Estimated by a model fitted to DFT

{"formula": "HfO2", "sg": "Pca21", "case": "Lu_Hf-Zr_Hf pair", "xc": "ML-predicted HSE06", "remark": "shallow levels aren't counted", "position of the 0/-1 level above the VBM [eV]": 0.56}